{"compound": "orthorhombic Ni₂ZnO₃", "space_group": "Cmc2₁", "system": "Li at the Zn position (Li_Zn)", "method": "ML-DD-RSH-CAM", "remark": "further charges may be stable", "transition level above valence band (+1/0) [eV]": 0.9}
{"compound": "cubic TmPtSb", "space_group": "F4̄3m", "system": "N at the Sb position (N_Sb)", "method": "ML-DD-RSH-CAM", "remark": "further charges may be stable; 4f levels left out", "transition level above valence band (+1/0) [eV]": 0.0}
{"compound": "trigonal BaMg₂S₃", "space_group": "P3̄m1", "system": "native Mg interstitial (Mgᵢ)", "method": "ML-r2SCAN with HSE06 band edges", "remark": "further charges may be stable", "transition level above valence band (+1/0) [eV]": 2.9}
{"compound": "triclinic CsK₄CuSi₃Se₂S₇", "space_group": "P1̄", "system": "S-on-Se antisite defect (S_Se)", "method": "ML-hybrid DFT (HSE06)", "remark": "further charges may be stable", "transition level above valence band (+1/0) [eV]": 0.1}
{"compound": "cation-ordered wurtzite Zn₃WN₄", "system": "C at the N position (C_N)", "method": "ML-hybrid DFT (HSE06)", "remark": "further charges may be stable", "transition level above valence band (+1/0) [eV]": 0.5}
{"compound": "cubic Ba₂YSbO₆", "space_group": "Fm3̄m", "system": "C at the O position (C_O)", "method": "ML-r2SCAN with HSE06 band edges", "remark": "further charges may be stable", "transition level above valence band (+1/0) [eV]": 2.6}
{"compound": "tetragonal Cd₂OSe", "space_group": "I4̄2d", "system": "H interstitial defect (Hᵢ)", "method": "ML-r2SCAN with HSE06 band edges", "remark": "further charges may be stable", "transition level above valence band (+1/0) [eV]": 0.8}
{"compound": "orthorhombic Cu₂CdGeS₄ (copper cadmium germanium sulfide)", "space_group": "Pmn2₁", "system": "Mg at the Cu position (Mg_Cu)", "method": "ML-DD-RSH-CAM", "remark": "further charges may be stable", "transition level above valence band (+1/0) [eV]": 2.2}
{"compound": "orthorhombic Li₆NBr₃", "space_group": "Ibca", "system": "Pm at the Li position (Pm_Li)", "method": "ML-hybrid DFT (HSE06)", "remark": "further charges may be stable; 4f levels left out", "transition level above valence band (+1/0) [eV]": 3.0}
{"compound": "tetragonal K₂UO₄ (potassium uranate)", "space_group": "I4/mmm", "system": "Ba at the K position (Ba_K)", "method": "ML-r2SCAN with HSE06 band edges", "remark": "further charges may be stable", "transition level above valence band (+1/0) [eV]": 2.9}
{"compound": "orthorhombic ZrLa₄O₇", "space_group": "Pmn2₁", "system": "Nb at the Zr position (Nb_Zr)", "method": "ML-hybrid DFT (HSE06)", "remark": "further charges may be stable", "transition level above valence band (+1/0) [eV]": 0.8}
{"compound": "monoclinic Ag₂CdSiTe₂S₂", "space_group": "C2", "system": "N at the S position (N_S)", "method": "ML-hybrid DFT (HSE06)", "remark": "further charges may be stable", "transition level above valence band (+1/0) [eV]": 0.0}